# ML estimates for real and hypothetical materials (not first-principles results)

formula	space group	functional	remark	result
MgGaTiO4	P-1	ML-r²SCAN+U	-	average electron effective mass 2.44 m_e
a-SiLaOxNy (Si:La = 92:8, O:N = 91:9)	-	ML-DFT (r2SCAN)	a learned potential made the glass	predicted electronic gap counting tail states 3.83 eV
triclinic Zr3Zn3Ag6Te4Se8	P-1	ML-r²SCAN and r²SCAN+rVV10	-	electronic part of the relative permittivity (εel) 9.6
Hg0.1875Cd0.8125S/GaSb on GaSb(001)	-	ML-HSE06 with spin–orbit coupling	this method failed a lab check	valence band lineup (first layer measured from the second layer) -1.56 eV